A fitted model's guesses for materials that may not exist (not first-principles results).

formula	space group	system	theory	remark	result
Na3SbSe4	I-43m	(110) surface, from the bulk band edges	ML-r²SCAN	-	ionization potential (IP) 4.59 eV
BaTi4N4	I4/m	(211) surface	ML-r²SCAN	-	E_surf 1.23 J m⁻²
chalcopyrite SnBeN2	-	-	ML-DD-RSH-CAM with spin-orbit coupling	-	estimated band gap 2.82 eV
trigonal PdCaTeO6	P321, no. 150	-	ML-r²SCAN	-	ε_elec from r2SCAN 4.91
CaGe2/SiGe(110) Schottky junction	-	-	ML-r2SCAN with HSE06 band edges	this method failed a lab check	Schottky barrier Φ_n 0.82 eV
orthorhombic InLu2Si3Ge2	Fmm2, no. 42	-	ML-r²SCAN	-	formation energy from the elements -0.37 eV/atom
trigonal Pt6YLaRb	P-3m1, no. 164	-	ML-r²SCAN	-	ρ(300 K) 42.1 uOhm cm
orthorhombic Dy6Te2C3O20	Cmcm, no. 63	-	ML-r²SCAN	-	average electron effective mass 2.30 mₑ
monoclinic C3H7N3O4S	P21/c, no. 14	-	ML-HSE	-	electronic part of the relative permittivity (ε_el) 2.53
orthorhombic Ca3Sn4Ge2Pd6	Amm2, no. 38	-	ML-r²SCAN	-	ρ(300 K) 30.4 uOhm cm
trigonal MgAcIO6	P312, no. 149	(11-20) surface plane	ML-r²SCAN	-	ionization potential (IP) 6.63 eV
Hf2BeMoC4	R-3m	(01-114) surface	an ML model of the study of adsorption in HSE06 (starting from r2SCAN's structures)	-	HSE06 adsorption energy of H -0.95 eV
Ca2NiIr5	P4/mmm	-	ML-r²SCAN	-	intraband plasma frequency 4.22 eV
amorphous Si0.59La0.29Ta0.12O0.978N0.625	-	-	ML-HSE	a learned potential made the glass	estimated energy gap including band tails 3.88 eV
rhombohedral Zn5Pd6Ni	R3, no. 146	-	ML-r²SCAN	-	intraband plasma frequency 4.21 eV
tetragonal FeLiS2	I-42d, no. 122	(1 0 1) surface plane, from the bulk band edges	ML-r²SCAN	-	ionization potential (IP) 6.31 eV
monoclinic Al15Fe9O32	C2, no. 5	-	ML-r2SCAN+U	-	modulus of rigidity 92 GPa
monoclinic LuRbCs2As2O8	P21/m, no. 11	-	ML-HSE	-	estimated band gap 5.74 eV
Rb2SrZn2O4	P21	-	ML-r²SCAN	-	average electron effective mass 0.38 mₑ
tetragonal zinc selenogallate	I-4, no. 82	Va_Se (q = 0), Se-rich conditions	ML-r2SCAN+rVV10	-	formation enthalpy 2.87 eV
Ca2SnGe3	Fmmm	-	ML-r²SCAN	-	estimated band gap 0.00 eV
monoclinic ZrHfN	C2/m, no. 12	(1 0 0) surface plane	ML-RPBE	-	O adsorption energy (RPBE) -3.11 eV
orthorhombic TiAlCsO4	Imm2, no. 44	300 K	ML-r²SCAN	-	κ_lat without phonon-isotope scattering 2.10 W/m-K
amorphous 75.8SiO2·13.7La2O3·10.6Ta2O5	-	-	ML-r²SCAN	a learned potential made the glass	estimated energy gap including band tails 4.18 eV
trigonal barium tetragermanate	P321, no. 150	Al_Ge	ML-HSE	further charges may be stable	transition level ε(0/−) measured from the VBM 1.15 eV
triclinic AgLiRbBP2	P-1, no. 2	-	ML-r2SCAN+rVV10	-	valence-band hole effective mass 0.69 mₑ
Sc5Si3/4H-SiC(0001) Schottky junction	-	-	ML-r²SCAN	-	interfacial energy 1.58 J m⁻²
triclinic Ag2VO6As	P-1, no. 2	As and V on each other's sites, charge: 0	ML-r²SCAN	-	antisite pair formation energy (nearby sites) 0.98 eV
crystalline AgIr on amorphous HfO2	-	-	ML-r²SCAN	a learned potential made the glass	work of adhesion W_ad for rigid separation 1.09 J m⁻²
orthorhombic HfRbF5	Cmce, no. 64	Sc_Hf	ML-HSE	further charges may be stable	transition level ε(0/−) measured from the VBM 1.46 eV
orthorhombic Ta7Hf9N24	Pmma, no. 51	-	ML-r²SCAN	-	K_0 257 GPa
tetragonal RuTa3	P4/nmm, no. 129	(0 0 1) surface plane	ML-r²SCAN	-	E_surf 2.81 J m⁻²